ML estimates for possibly hypothetical materials:

[ML-RPBE] Ta3Ru2Pt (space group Cmmm), (010) surface: adsorption energy of O by RPBE = -1.75 eV
[an ML model of the study of adsorption in HSE06+D4 (starting from r2SCAN's structures)] Ag1 Ni2 Sn1 Te2(10-12) slab (space group P63/mmc, #194): adsorption energy of CO by HSE06+D4 = -1.49 eV
[an ML model of the study of adsorption in HSE06+D4 (starting from r2SCAN+rVV10's structures)] CaYFeC2 (space group P4/mmm), (110) surface: adsorption energy of S by HSE06+D4 = -3.22 eV
[ML-RPBE] Cu4 Mg1 Ti1 Zn2(201) slab (space group P4/mmm, #123): adsorption energy of OH by RPBE = -1.32 eV
[ML-RPBE] Ca12 P6 Sb1 Sc3 Zr1(10-12) slab (space group P-3m1, #164): adsorption energy of H by RPBE = -0.83 eV
[an ML model of the study of adsorption in HSE06 (starting from r2SCAN+rVV10's structures)] Ge1 Te4 Tm2(100) slab (space group Fd-3m, #227): adsorption energy of O by HSE06 = 0.37 eV
[an ML model of the study of adsorption in HSE06+D4 (starting from r2SCAN's structures)] Ir16 Te7(111) slab (space group I-43m, #217): adsorption energy of S by HSE06+D4 = -1.72 eV
[ML-BEEF-vdW, on RPBE's structures] Au11 Cu6 Re1 Sc6 Sn12(100) slab (space group Pm, #6): adsorption energy of OH by BEEF-vdW = -1.05 eV
[an ML model of the study of adsorption in HSE06+D4 (starting from r2SCAN's structures)] Ga2 S2 Ta1 Ti3(01-18) slab (space group R-3m, #166): adsorption energy of O by HSE06+D4 = -2.04 eV
[ML-RPBE] Ge3 La2 V2(101) slab (space group Pm, #6): adsorption energy of H by RPBE = -0.73 eV
[ML-RPBE] Bi3 Cu3 Te11(100) slab (space group Pn-3, #201): adsorption energy of Cl by RPBE = 0.06 eV
[ML-r²SCAN] Ge1 Si2 Te3 Y6(001) slab (space group C2/m, #12): adsorption energy of H by r2SCAN = -0.38 eV
[an ML model of the study of adsorption in HSE06+D4 (starting from r2SCAN's structures)] Ag2 Al3 Sc3(10-10) slab (space group P-62m, #189): adsorption energy of O by HSE06+D4 = -3.21 eV
[an ML model of the study of adsorption in HSE06 (starting from r2SCAN's structures)] As3 Mn2 Ni5(221) slab (space group Cmc21, #36): adsorption energy of OH by HSE06 = -0.46 eV
[an ML model of the study of adsorption in HSE06 (starting from r2SCAN's structures)] Rb1 Rh1 Se3(010) slab (space group C2/c, #15): adsorption energy of H by HSE06 = 0.33 eV
[ML-RPBE] La4 Ni1 S4 Sr1(021) slab (space group Cmcm, #63): adsorption energy of O by RPBE = -1.88 eV
[an ML model of the study of adsorption in HSE06+D4 (starting from r2SCAN+rVV10's structures)] K1 Sb1 Te2(110) slab (space group I-42d, #122): adsorption energy of CO by HSE06+D4 = -0.26 eV
[an ML model of the study of adsorption in HSE06 (starting from r2SCAN's structures)] Cd2 N4 Sc5(0001) slab (space group P-3m1, #164): adsorption energy of OH by HSE06 = -0.14 eV
[ML-RPBE] Co6 Fe1 S1(0001) slab (space group P-6m2, #187): adsorption energy of H by RPBE = -0.43 eV
[ML-RPBE] Ca1 Pt1(01-12) slab (space group R-3m, #166): adsorption energy of O by RPBE = -0.95 eV
[an ML model of the study of adsorption in HSE06 (starting from r2SCAN's structures)] Ga1 O1 Pt2(112) slab (space group I4/mmm, #139): adsorption energy of O by HSE06 = 1.76 eV
[an ML model of the study of adsorption in HSE06 (starting from r2SCAN's structures)] B4 Cr3 Mg3(122) slab (space group Amm2, #38): adsorption energy of H by HSE06 = -0.99 eV
[ML-RPBE] Au1 Co3 N1(211) slab (space group Pm-3m, #221): adsorption energy of C by RPBE = 2.04 eV
[ML-r²SCAN] Mo1 O4 Pt1(110) slab (space group I-4, #82): adsorption energy of NH3 by r2SCAN = -2.13 eV